A fitted model's guesses for known or invented materials (not calculations).

Task: estimate the ML-r2SCAN result for LaYMn4Ni4 in No. 85.
Answer: elastic tensor component C66 42.2 GPa